Approximate values from a learned model for possibly hypothetical materials

ML-r²SCAN+rVV10 with HSE06 band edges run on CdAg2SiTe2Se2 (C2, No. 5), aluminum substituting for silicon, at the defect's most favorable μ limit (remark: further charges may be stable) finished: defect formation energy E^f for a mid-gap Fermi level = 0.28 eV
ML-r²SCAN with HSE06 band edges run on Bi2GeO5 (Cmc2_1, No. 36), bismuth vacancy, at the defect's most favorable μ limit (remark: further charges may be stable) finished: defect formation energy E^f for a mid-gap Fermi level = 2.79 eV
ML-r²SCAN with HSE06 band edges run on MoCa3N4 (Pnma, No. 62), molybdenum vacancy, at the defect's most favorable μ limit (remark: further charges may be stable) finished: defect formation energy E^f for a mid-gap Fermi level = 4.45 eV
ML-r²SCAN with HSE06 band edges run on PbFCl-type NdOCl, magnesium substituting for neodymium, at the defect's most favorable μ limit (remark: further charges may be stable) finished: defect formation energy E^f for a mid-gap Fermi level = 0.60 eV
an ML model of the study of a defect (r²SCAN+rVV10, against HSE06's band edges) run on AlGaIn2P4 (I-4, No. 82), nickel substituting for phosphorus (remark: further charges may be stable) finished: defect formation energy for a midgap Fermi level, minimized over the allowed atomic chemical potentials = 2.21 eV
ML-r²SCAN with HSE06 band edges run on BeSiAsP (Cc, No. 9), oxygen substituting for phosphorus, at the defect's most favorable μ limit (remark: further charges may be stable) finished: defect formation energy E^f for a mid-gap Fermi level = 3.17 eV
ML-r²SCAN with HSE06 band edges run on baghdadite (ZrCa3Si2O9), niobium substituting for zirconium, at the defect's most favorable μ limit (remark: further charges may be stable) finished: defect formation energy E^f for a mid-gap Fermi level = 0.15 eV
ML-r²SCAN with HSE06 band edges run on SrKF3 (Pnma, No. 62), native strontium interstitial, at the defect's most favorable μ limit (remark: further charges may be stable) finished: defect formation energy E^f for a mid-gap Fermi level = -2.26 eV
ML-r²SCAN with HSE06 band edges run on AlGa3N4 (Pm, No. 6), silicon substituting for aluminum, at the defect's most favorable μ limit (remark: further charges may be stable) finished: defect formation energy E^f for a mid-gap Fermi level = -0.41 eV
an ML model of the study of a defect (r²SCAN, against HSE06's band edges, with one trapped carrier's self-interaction removed) run on AlInP2 (I-42d, No. 122), magnesium substituting for indium (remark: further charges may be stable) finished: defect formation energy for a midgap Fermi level, minimized over the allowed atomic chemical potentials = 0.32 eV
an ML model of the study of a defect (r²SCAN, against HSE06's band edges, with one trapped carrier's self-interaction removed) run on AlBiSiO5 (P2_1/c, No. 14), magnesium substituting for aluminum (remark: further charges may be stable) finished: defect formation energy for a midgap Fermi level, minimized over the allowed atomic chemical potentials = 0.13 eV
ML-r²SCAN+rVV10 with HSE06 band edges run on Cu2Al2Te3S (C2), Ni on Al's site, in the growth that favours it most (remark: further charges may be stable) finished: defect formation energy E^f for a mid-gap Fermi level = 0.56 eV
ML-r²SCAN with HSE06 band edges run on Y3InO6 (P1), O vacancy, in the growth that favours it most (remark: further charges may be stable) finished: defect formation energy E^f for a mid-gap Fermi level = 1.31 eV
ML-r²SCAN+rVV10 with HSE06 band edges run on ZnGe2P2 (P2, No. 3), nickel substituting for phosphorus, at the defect's most favorable μ limit (remark: further charges may be stable) finished: defect formation energy E^f for a mid-gap Fermi level = 1.82 eV
ML-r²SCAN with HSE06 band edges run on Bi4Te3Se3 (Cm), Bi vacancy, in the growth that favours it most (remark: further charges may be stable) finished: defect formation energy E^f for a mid-gap Fermi level = 0.97 eV
ML-r²SCAN+rVV10 with HSE06 band edges run on AgCuSb2S4 (Pmc21), Fe on Ag's site, in the growth that favours it most (remark: further charges may be stable) finished: defect formation energy E^f for a mid-gap Fermi level = 0.73 eV
ML-r²SCAN with HSE06 band edges run on ZnCu2GeS4 (I-42m, No. 121), hydrogen interstitial, at the defect's most favorable μ limit (remark: further charges may be stable) finished: defect formation energy E^f for a mid-gap Fermi level = 1.87 eV
ML-r²SCAN with HSE06 band edges run on SnAgCu2P7 (P2_1/m, No. 11), magnesium interstitial, at the defect's most favorable μ limit (remark: further charges may be stable) finished: defect formation energy E^f for a mid-gap Fermi level = 2.21 eV
ML-r²SCAN with HSE06 band edges run on Ca2GeO4 (Pnma, No. 62), antimony substituting for germanium, at the defect's most favorable μ limit (remark: further charges may be stable) finished: defect formation energy E^f for a mid-gap Fermi level = 0.63 eV
ML-r²SCAN with HSE06 band edges run on Pd2BaTe4 (P2_1/m, No. 11), barium vacancy, at the defect's most favorable μ limit (remark: further charges may be stable) finished: defect formation energy E^f for a mid-gap Fermi level = 1.15 eV
ML-r²SCAN+rVV10 with HSE06 band edges run on Li2NaSiF8 (Pmm2, No. 25), sodium-on-fluorine antisite, at the defect's most favorable μ limit (remark: further charges may be stable) finished: defect formation energy E^f for a mid-gap Fermi level = 1.18 eV
ML-r²SCAN with HSE06 band edges run on ZnP2O6 (C2/c), interstitial Li, in the growth that favours it most (remark: further charges may be stable) finished: defect formation energy E^f for a mid-gap Fermi level = 0.50 eV
ML-r²SCAN with HSE06 band edges run on Ca2P2S6 (P21/c), interstitial H, in the growth that favours it most (remark: further charges may be stable) finished: defect formation energy E^f for a mid-gap Fermi level = 1.75 eV
ML-r²SCAN with HSE06 band edges run on TaTlS3 (Pnma, No. 62), hafnium substituting for tantalum, at the defect's most favorable μ limit (remark: further charges may be stable) finished: defect formation energy E^f for a mid-gap Fermi level = 0.39 eV